Output of a DFT surrogate (not simulated directly).

ML-r2SCAN+rVV10 predicts that single-layer InSe contacted by Zn (0001) has an unrelaxed separation energy per unit area of 0.3 J m⁻².

ML-r2SCAN+rVV10 predicts that Sc (0001) in contact with Sr-terminated orthorhombic perovskite-structured SrHfO3 (101) (remark: this method failed a lab check) has a work of separation W_sep of 1.5 J m⁻².

ML-DFT (PBEsol) predicts that Eu2Mo2O7 (Fd-3m) has a ρ(300 K) of 73 uOhm cm.

ML-r2SCAN with hybrid band edges gives a BaSiO3/4H-SiC gate stack (remark: a learned potential made the glass; this method failed a lab check) an electron injection barrier of 1.4 eV.

ML-r2SCAN+rVV10 with HSE06 band edges predicts that Cc Cu2SiS3(010) on P42/mnm SnO2(101) has a valence-band edge of Cu2SiS3 above that of SnO2 of 2.5 eV.

ML-r2SCAN with HSE06 band edges gives a S dopant on a N site in Ta2VN5 (Pbca) (remark: further charges may be stable) a charge-state transition level (0/+) referenced to the VBM of 1.8 eV.

ML-r2SCAN+rVV10 predicts that a (100) slab of ordered Ba1.5Sr1.5Al2P4 (P21) has a surface energy of 0.8 J m⁻².

ML-DD-RSH-CAM gives a Zn self-interstitial in zinc telluride (P63mc) (remark: further charges may be stable) a charge-state transition level (0/+) referenced to the VBM of 1.4 eV.

ML-r2SCAN meta-GGA predicts that amorphous P64W20Si16 oxide (remark: a learned potential made the glass) has an εs of 6.4.

ML-r2SCAN meta-GGA gives crystalline Hf3MoC4 deposited on HfO2 (remark: a learned potential made the glass) an unrelaxed interfacial separation energy per unit area of 2.0 J m⁻².

ML-r2SCAN meta-GGA gives Mo2Ni9Al (P4/mmm) an intraband plasma frequency of 2.8 eV.

ML-r2SCAN meta-GGA predicts that amorphous P56Ge36Te8 (remark: a learned potential made the glass) has an εs of 19.

ML-r2SCAN with HSE06 band edges predicts that an Al dopant on a Ge site in GeN2Br2 (C2/m) (remark: further charges may be stable) has a charge-state transition level (-/0) referenced to the VBM of 2.0 eV.

ML-r2SCAN+U gives Na2Co(SeO4)2·2H2O (P-1) (remark: without LO-TO splitting) a highest-frequency Γ mode without LO–TO splitting of 3504 cm^-1.

ML-r2SCAN and r2SCAN+rVV10 gives Rb2ZrTe3 (P21/c) a high-frequency dielectric constant of 8.

ML-r2SCAN meta-GGA predicts that the (010) surface of FeRu6 (C2/m) has a r²SCAN adsorption energy of O of -0.8 eV.

ML-r2SCAN meta-GGA gives a (11-22) slab of Pd5AuIn3 (P63/mcm) a workfunction of 4.5 eV.

ML-r2SCAN meta-GGA predicts that AgMgHgGeSe4 (I-4) has an incompressibility of 47 GPa.

ML-r2SCAN meta-GGA predicts that Ca2YHf2Bi4 (F-43m) has a formation energy from the elements of -0.6 eV/atom.

ML-r2SCAN meta-GGA predicts that LiSr3AuO6 (R-3c) has an ε(0) of 14.

ML-HSE06 hybrid DFT gives amorphous S56Se35Ge6Si3 (remark: a learned potential made the glass) an estimated electronic band gap ignoring tail states of 2.8 eV.

ML-r2SCAN+rVV10 with HSE06 band edges predicts that cubic CoAl (110)/SiO2 (101) (I-42d) (remark: this method failed a lab check) has an n-type barrier height of 3.2 eV.

ML-HSE06 hybrid DFT gives V on Sn's site in Cu2BeSnSe4 (I-4) (remark: further charges may be stable) a charge-state transition level (-/0) referenced to the VBM of 0.2 eV.

ML-r2SCAN meta-GGA gives Ti in Cu at 450 K a free energy change per solute atom on segregation from the bulk to grain boundaries of -0.5 eV.

ML-r2SCAN+rVV10 predicts that monolayer h-BN on MoSi2(110) has an unrelaxed separation energy per unit area of 0.4 J m⁻².

ML-HSE06 hybrid DFT predicts that Mg on the As site in MgAs2O4 (P21/c) (remark: further charges may be stable) has a charge-state transition level (-/0) referenced to the VBM of 1.2 eV.

ML-r2SCAN+rVV10 predicts that Mg3Al2B2C4S (P21/c) has a hole effective mass of 0.9 m_0.

ML-r2SCAN meta-GGA predicts that Sc6Cr3Cu8Se13 (Fmmm) has a ρ(300 K) of 123 uOhm cm.

ML-r2SCAN with hybrid band edges gives amorphous Er0.8Ca0.2O1.02N0.25 on monolayer MoTe2 (remark: a learned potential made the glass; this method failed a lab check; 4f levels left out) an electron injection barrier of 2.4 eV.

ML-r2SCAN meta-GGA gives Be3GeS5 (C2221) an ε(0) of 8.

ML-r2SCAN+rVV10 predicts that Cs2KAlCl6 (Fm-3m) has a conduction-band effective mass of 0.5 m_0.

ML-r2SCAN meta-GGA predicts that Ta3W deposited on HfO2, with 7 interfacial O atoms per nm² (remark: a learned potential made the glass) has an unrelaxed interfacial separation energy per unit area of 3.2 J m⁻².